Rough figures, taken from calculations and perturbed at random

{"compound": "m-ZrO₂", "system": "hafnium–nitrogen complex (Hf_Zr–N_O)", "method": "approximate HSE", "binding energy (positive if they attract) (Hf_Zr(0) + N_O(+4) → Hf_Zr–N_O(+4)) [eV]": 0.31}
{"compound": "periclase (MgO)", "system": "fluorine–scandium complex (F_O–Sc_Mg)", "method": "approximate HSE", "binding energy (positive if they attract) (Fermi level at the valence band's top) [eV]": -1.03}
{"compound": "beta-Si₃N₄", "system": "boron–carbon complex (B_Si–C_N)", "method": "approximate HSE", "binding energy (positive if they attract) (B_Si(-1) + C_N(-1) → B_Si–C_N(-2)) [eV]": -1.03}
{"compound": "monoclinic HfO₂", "system": "strontium–tantalum complex (Sr_Hf–Ta_Hf)", "method": "approximate HSE", "binding energy (positive if they attract) (Sr_Hf(-2) + Ta_Hf(0) → Sr_Hf–Ta_Hf(-2)) [eV]": -0.34}
{"compound": "diamond cubic Si", "space_group": "Fd-3m", "system": "silver–hydrogen complex (Ag_Si–Hᵢ)", "method": "approximate HSE", "remark": "at or just beyond a band edge in HSE06", "transition level above valence band (+2/+1) [eV]": -0.01}
{"compound": "wurtzite GaN", "space_group": "P6₃mc", "system": "fluorine–silicon complex (F_N–Si_Ga)", "method": "approximate HSE", "binding energy (positive if they attract) (F_N(+2) + Si_Ga(+1) → F_N–Si_Ga(+3)) [eV]": -1.06}
{"compound": "zinc-blende GaAs", "space_group": "F-43m", "system": "beryllium–magnesium complex (Be_Ga–Mg_Ga)", "method": "approximate HSE", "binding energy (positive if they attract) (Fermi level at mid-gap) [eV]": -0.09}
{"compound": "bixbyite In₂O₃", "space_group": "Ia-3", "system": "nitrogen–silicon complex (N_O–Si_In)", "method": "approximate HSE", "remark": "the host may rearrange around N_O–Si_In(+2)", "binding energy (positive if they attract) (N_O(+1) + Si_In(+1) → N_O–Si_In(+2)) [eV]": 0.48}